At the ML-DFT-r2SCAN level, Hf3CuTe3 (C2/m) shows a hyperbolic spectral bandwidth Δ(ħω) of 0.000 eV. At the ML-DFT-r2SCAN level, Hf6MnFeN2 (P3) shows a hyperbolic spectral bandwidth Δ(ħω) of 0.000 eV. According to ML-r²SCAN+rVV10, La2YScS4 (P2/m) has a hyperbolic spectral bandwidth Δ(ħω) of 0.000 eV. According to ML-DFT-r2SCAN, Zr4Be4Si3Ge (Pm) has a hyperbolic spectral bandwidth Δ(ħω) of 0.000 eV. According to ML-DFT-r2SCAN, La2Pd3Cd (Pnma) has a hyperbolic spectral bandwidth Δ(ħω) of 0.000 eV. According to ML-DFT-r2SCAN, Y2Hf3IrGa4 (P-4m2) has a hyperbolic spectral bandwidth Δ(ħω) of 0.000 eV. At the ML-DFT-r2SCAN level, Ti6PtSn2 (P-62m) shows a hyperbolic spectral bandwidth Δ(ħω) of 0.000 eV. According to ML-DFT-r2SCAN, In2GeSbPd4 (P2/c) has a hyperbolic spectral bandwidth Δ(ħω) of 0.000 eV. According to ML-DFT-r2SCAN, PtGeSb (P2/m) has a hyperbolic spectral bandwidth Δ(ħω) of 0.000 eV. According to ML-DFT-r2SCAN, InAg4Au (C2/m) has a hyperbolic spectral bandwidth Δ(ħω) of 0.000 eV. At the ML-DFT-r2SCAN level, Nb3Pd2 (P4/mbm) shows a hyperbolic spectral bandwidth Δ(ħω) of 0.000 eV. According to ML-DFT-r2SCAN, Pt2Zn (I4/mmm) has a hyperbolic spectral bandwidth Δ(ħω) of 0.000 eV. At the ML-DFT-r2SCAN level, Hf3NiGa2Ag3 (P-62m) shows a hyperbolic spectral bandwidth Δ(ħω) of 0.000 eV. According to ML-r²SCAN+rVV10, ScLaSe2 (R-3m) has a hyperbolic spectral bandwidth Δ(ħω) of 0.000 eV. According to ML-DFT-r2SCAN, CaMnAg (P4/nmm) has a hyperbolic spectral bandwidth Δ(ħω) of 0.000 eV. According to ML-r²SCAN+rVV10, La3Sb2Se (P63/mmc) has a hyperbolic spectral bandwidth Δ(ħω) of 0.000 eV. According to ML-DFT-r2SCAN, La4AuIn3 (Pm) has a hyperbolic spectral bandwidth Δ(ħω) of 0.000 eV. At the ML-DFT-r2SCAN level, La4TaIn2GaO2 (Cmcm) shows a hyperbolic spectral bandwidth Δ(ħω) of 0.000 eV. At the ML-DFT-r2SCAN level, PtPd3Zn2 (P4/mmm) shows a hyperbolic spectral bandwidth Δ(ħω) of 0.000 eV. According to ML-DFT-r2SCAN, Nb5ZrZn4 (P4/mmm) has a hyperbolic spectral bandwidth Δ(ħω) of 0.000 eV. At the ML-DFT-r2SCAN level, CaZn5Au2 (Immm) shows a hyperbolic spectral bandwidth Δ(ħω) of 0.000 eV. At the ML-DFT-r2SCAN level, PdAl8Sn2 (C2/m) shows a hyperbolic spectral bandwidth Δ(ħω) of 0.000 eV. According to ML-DFT-r2SCAN, Sc6Ni5Ge (Cmmm) has a hyperbolic spectral bandwidth Δ(ħω) of 0.000 eV. According to ML-DFT-r2SCAN, Ce2Pt7Ge4 (I4/mcm) has a hyperbolic spectral bandwidth Δ(ħω) of 0.000 eV. According to ML-DFT-r2SCAN, LaIn2PtHf (I4mm) has a hyperbolic spectral bandwidth Δ(ħω) of 0.000 eV. According to ML-DFT-r2SCAN, Pt4Pd3 (C2/m) has a hyperbolic spectral bandwidth Δ(ħω) of 0.000 eV. According to ML-DFT-r2SCAN, Ti3AlIn2Ni3Rh (Amm2) has a hyperbolic spectral bandwidth Δ(ħω) of 0.001 eV. According to ML-DFT-r2SCAN, Y2SiN (Cmcm) has a hyperbolic spectral bandwidth Δ(ħω) of 0.000 eV. According to ML-DFT-r2SCAN, HfCu6Al6 (Immm) has a hyperbolic spectral bandwidth Δ(ħω) of 0.000 eV. At the ML-DFT-r2SCAN level, Y5Mg3Ga2Pd5Rh5 (P-3m1) shows a hyperbolic spectral bandwidth Δ(ħω) of 0.000 eV. At the ML-DFT-r2SCAN level, ScRh5Al2 (Pbam) shows a hyperbolic spectral bandwidth Δ(ħω) of 0.000 eV. At the ML-DFT-r2SCAN level, Pd5GeAs (P4/mmm) shows a hyperbolic spectral bandwidth Δ(ħω) of 0.000 eV.